Learned estimates of DFT results:

Crystal  Symmetry  Case  Method  Remark  Result
ScAuSn  F-43m  Tm on Sc's site, in the growth that favours it most  ML-r²SCAN with HSE06 band edges  further charges may be stable  formation energy with the Fermi level at midgap 0.04 eV
aluminum monosulfide  No. 160  H interstitial (H_i)  an ML model of the study of a defect (r²SCAN+rVV10, against HSE06's band edges)  further charges may be stable  E_f(defect) at EF = (EV + EC)/2 for the most favorable chemical potentials 1.53 eV
molybdenum dinitride  No. 227  H interstitial (H_i), in the growth environment that most promotes this defect  ML-r²SCAN with HSE06 band edges  further charges may be stable  formation energy with the Fermi level at midgap -0.16 eV
SrZrO3  Pnma  interstitial C  an ML model of the study of a defect (r²SCAN, against HSE06's band edges)  further charges may be stable  E_f(defect) at EF = (EV + EC)/2 for the most favorable chemical potentials 3.49 eV